- TbInSiO5 (Imma): ML-r2SCAN meta-GGA hole polaron binding 306 meV
- monoclinic titanium tin oxide (Ti₉SnO₂₀) (C2/m): ML-r2SCAN meta-GGA hole polaron binding 238 meV
- triclinic AgCu₂Ga₃Mg₆S₁₂ (P1̄): ML-r2SCAN+rVV10 and r2SCAN hole polaron binding 85 meV
- tetragonal titanium oxide (Ti₃O₄) (P4₂/mbc): ML-r2SCAN meta-GGA hole polaron binding 117 meV
- NaSr5GeSe5 (Pm): ML-r2SCAN+rVV10 and r2SCAN hole polaron binding 64 meV
- orthorhombic Sn₂SiSe₄ (Pnma): ML-r2SCAN+rVV10 and r2SCAN hole polaron binding 29 meV
- orthorhombic cesium cadmium indium sulfide (CsCdInS₃) (Cmcm): ML-r2SCAN+rVV10 and r2SCAN hole polaron binding 85 meV
- monoclinic silver magnesium gallium telluride (AgMg₂GaTe₄) (Cm): ML-r2SCAN meta-GGA hole polaron binding 18.6 meV
- Sr6Ca7Tb3H35 (Immm): ML-r2SCAN meta-GGA hole polaron binding 251 meV
- tetragonal Ca₆MnO₈H (P4bm): ML-r2SCAN meta-GGA hole polaron binding 369 meV
- CsErZnTe3 (Cmcm): ML-r2SCAN+rVV10 and r2SCAN hole polaron binding 26.3 meV
- ZrHfS6 (P42/mcm): ML-r2SCAN+rVV10 and r2SCAN hole polaron binding 24.9 meV
- hexagonal Ca₇H₁₂Br₂ (P6̄): ML-r2SCAN meta-GGA hole polaron binding 332 meV
- trigonal barium titanium zirconium oxide (Ba₃Ti₂ZrO₉) (P3̄m1): ML-r2SCAN meta-GGA hole polaron binding 261 meV
- tetragonal Sn₂Al₄Se₅O₅ (P4₂/nmc): ML-r2SCAN meta-GGA hole polaron binding 100 meV
- trigonal Gd₂Ba₃TeO₉ (P3̄c1): ML-r2SCAN meta-GGA hole polaron binding 277 meV
- Hf2SeS3 (Pm): ML-r2SCAN+rVV10 and r2SCAN hole polaron binding 45 meV
- monoclinic Pd₆Li₂Ba₃SeS₁₂ (P2₁/c): ML-r2SCAN meta-GGA hole polaron binding 38 meV
- Ba3Al3Sb5 (R-3c): ML-r2SCAN+rVV10 and r2SCAN hole polaron binding 17.2 meV
- trigonal strontium calcium oxide (Sr₂CaO₃) (P3̄m1): ML-r2SCAN+rVV10 and r2SCAN hole polaron binding 269 meV
- trigonal SrAs₂O₆ (P3̄1m): ML-r2SCAN meta-GGA hole polaron binding 385 meV
- cubic PtN₂ (platinum dinitride) (Pa3̄): ML-r2SCAN meta-GGA hole polaron binding 1.94 meV
- SrBi2NiSe5 (P21/c): ML-r2SCAN meta-GGA hole polaron binding 27.5 meV
- orthorhombic Ca₂BN₂Cl (Pnma): ML-r2SCAN meta-GGA hole polaron binding 224 meV
- Tl2PbHfSe4 (C2/c): ML-r2SCAN+rVV10 and r2SCAN hole polaron binding 17.7 meV
- NaLiY4H2O6 (Immm): ML-r2SCAN meta-GGA hole polaron binding 284 meV
- Mo3Se4S2 (P-6m2): ML-r2SCAN+rVV10 and r2SCAN hole polaron binding 0.83 meV
- trigonal potassium rubidium lutetium sulfide (KRbLu₂S₄) (P3m1): ML-r2SCAN+rVV10 and r2SCAN hole polaron binding 93 meV
- tetragonal Bi₃Sn₂In₃Sr₂As₁₀ (I4̄2d): ML-r2SCAN+rVV10 and r2SCAN hole polaron binding 7.9 meV
- monoclinic scandium bismuth telluride (ScBiTe₃) (P2₁/m): ML-r2SCAN+rVV10 and r2SCAN hole polaron binding 15.8 meV
- rhombohedral Zn₂P₂Se₆ (zinc phosphorus triselenide) (R3̄): ML-r2SCAN+rVV10 and r2SCAN hole polaron binding 30 meV
- monoclinic uranium holmium oxide (UHo₂O₆) (C2/m): ML-r2SCAN+rVV10 and r2SCAN hole polaron binding 211 meV